Compound & Space group & Functional & Interband ε2 (0.5 eV) \\
\hline
Mg$_{5}$CuAu$_{4}$ & P4/mmm & ML-r2SCAN & 42.1 \\